Formula; Functional; Remark; Young's modulus of elasticity [GPa]
melt-quenched amorphous As39Ge35P7Te19; ML-r²SCAN+rVV10; a learned potential made the glass; 37.4
melt-quenched amorphous Ge48S31Se21; ML-r²SCAN+rVV10; a learned potential made the glass; 30.9